Properties predicted by machine learning for known or invented materials (not simulated directly).

Li₂MnSi₂O₆ (No. 43); ML-r2SCAN+U; shear modulus: 41.6 GPa
KZn(BH₄)Cl₂ (No. 11); ML-r²SCAN; shear modulus: 5.7 GPa